Estimated by a model fitted to DFT

PdAs$_2$(110) covered by BaPd(010); ML-estimated r2SCAN+rVV10; work of separation W$_{sep}$: 1.56 J/m2
W$_5$Si$_3$(110) covered by TmMg(100); ML-estimated r2SCAN+rVV10; work of separation W$_{sep}$: 3.53 J/m2